Estimates for ideal, clean interfaces

{"compound": "TiO₂(110) (P4₂/mnm)/trigonal Tm₂O₂S(0001)", "method": "ML-predicted r2SCAN+rVV10", "work of separation (WoS) [J/m²]": 0.89}
{"compound": "F-43m InSb(100) on Pm-3m BaSnO3(100)", "method": "ML-predicted r2SCAN+rVV10", "work of separation (WoS) [J/m²]": 1.09}
{"compound": "trigonal Ti₃O(0001)/hexagonal SrAg₅(0001)", "method": "ML-predicted r2SCAN+rVV10", "work of separation (WoS) [J/m²]": 3.09}
{"compound": "hexagonal LaCu₂(101̄0)/hexagonal Zn(101̄0)", "method": "ML-predicted r2SCAN+rVV10", "work of separation (WoS) [J/m²]": 2.25}
{"compound": "orthorhombic TiSi(001)/hexagonal Nb₂GaC(0001)", "method": "ML-predicted r2SCAN+rVV10", "work of separation (WoS) [J/m²]": 4.04}
{"compound": "hexagonal TaSi₂(101̄0)/tetragonal Mn₂Au(001)", "method": "ML-predicted r2SCAN+rVV10", "work of separation (WoS) [J/m²]": 3.49}
{"compound": "P4/mmm MnPt(110) on I4/mmm Y2BiO2(103)", "method": "ML-predicted r2SCAN+rVV10", "work of separation (WoS) [J/m²]": 1.8}
{"compound": "orthorhombic Ag₅SbS₄(010)/tetragonal Bi₂O₂Se(103)", "method": "ML-predicted r2SCAN+rVV10", "work of separation (WoS) [J/m²]": 0.57}